Estimates, from a fitted model

For each compound: ML-estimated lattice thermal conductivity κ_L [W/mK]; ML-estimated volume per atom V₀ [Å³ per atom]
La2Sr5Sb6 | 1.17 34
ScAgSb2 | 2.41 22
K3In3As4 | 1.57 30
ZnGaAl0.94Y0.06Te4 | 2.67 30
Hf3TaSnRu2Rh9 | 3.02 15.4
Cu0.01Bi2Se2.76O0.24 | 0.65 27
K2Cd2Ga2Cu2Se9 | 1.00 26
SrHg2Sb2 | 0.77 29
K9ErS6 | 1.22 31
Hf6ZnSb2 | 6.0 21
TaCuAg | 6.0 15.4
LuPSb | 3.46 23
Ag3SnSb7 | 0.78 27
Nd4Ni4In | 2.55 22
Sb3Se4 | 0.74 28
NdPd2As1.94Si0.06 | 2.37 18.4